Properties predicted by machine learning for real and hypothetical materials (not calculations).

With ML-HSE06+SOC, we obtain for a GaSb0.5As0.5/AlSb0.75As0.25 heterostructure, strained to GaSb (001) (remark: this method failed a lab check) a conduction band offset ΔE_c (positive if lower in GaAs0.5Sb0.5) of 0.74 eV.
With ML-HSE06+SOC, we obtain for a Ga0.75In0.25N/AlAs heterostructure, strained to In0.1Ga0.9N (0001) (remark: this method failed a lab check) a conduction band offset ΔE_c (positive if lower in In0.25Ga0.75N) of 0.70 eV.
With ML-HSE06+SOC, we obtain for In0.125Ga0.875As0.625Sb0.375/In0.8125Al0.1875As0.3125P0.6875 on Hg0.0625Zn0.9375Te(001) (remark: this method failed a lab check) a conduction band offset ΔE_c (positive if lower in In0.125Ga0.875As0.625Sb0.375) of 0.22 eV.
Calculations on AlAs/In0.125Ga0.875P on Al0.3125Ga0.6875As(001) with ML-HSE06+SOC (remark: this method failed a lab check) yield a conduction band offset ΔE_c (positive if lower in AlAs) of 0.03 eV.
With ML-HSE06+SOC, we obtain for an In0.5Al0.1875Ga0.3125As/In0.125Al0.125Ga0.75Sb heterostructure, strained to GaSb (001) (remark: this method failed a lab check) a conduction band offset ΔE_c (positive if lower in In0.5Al0.1875Ga0.3125As) of 0.70 eV.
Calculations on AlP0.6875Sb0.3125/GaAs0.875Sb0.125 on GaAs(110) with ML-HSE06+SOC (remark: this method failed a lab check) yield a conduction band offset ΔE_c (positive if lower in AlP0.6875Sb0.3125) of 0.12 eV.
Calculations on an In0.1875Al0.6875Ga0.125As0.5Sb0.5/InP0.0625As0.9375 heterostructure, strained to InP (110) with ML-HSE06+SOC (remark: this method failed a lab check) yield a conduction band offset ΔE_c (positive if lower in In0.1875Al0.6875Ga0.125As0.5Sb0.5) of -1.00 eV.
With ML-HSE06+SOC, we obtain for a GaP0.25As0.75/In0.125Ga0.875As0.625P0.375 heterostructure, strained to GaAs (001) (remark: this method failed a lab check) a conduction band offset ΔE_c (positive if lower in GaAs0.75P0.25) of -0.07 eV.
Calculations on a Ga0.625In0.375P/In0.25Al0.3125Ga0.4375As0.375P0.625 heterostructure, strained to AlP (001) with ML-HSE06+SOC (remark: this method failed a lab check) yield a conduction band offset ΔE_c (positive if lower in In0.375Ga0.625P) of -0.14 eV.
With ML-HSE06+SOC, we obtain for Hg0.4375Cd0.5625S0.375Se0.625/In0.6875Ga0.3125P on InP(001) (remark: this method failed a lab check) a conduction band offset ΔE_c (positive if lower in Hg0.4375Cd0.5625S0.375Se0.625) of 0.80 eV.
Calculations on a Ga0.8125Al0.1875N/In0.3125Al0.1875Ga0.5N heterostructure, strained to AlN (10−10) with ML-HSE06+SOC (remark: this method failed a lab check) yield a conduction band offset ΔE_c (positive if lower in Al0.1875Ga0.8125N) of -0.85 eV.
Calculations on an In0.75Ga0.25As0.5625Sb0.4375/In0.4375Al0.4375Ga0.125As heterostructure, strained to GaSb (001) with ML-HSE06+SOC (remark: this method failed a lab check) yield a conduction band offset ΔE_c (positive if lower in In0.75Ga0.25As0.5625Sb0.4375) of 0.27 eV.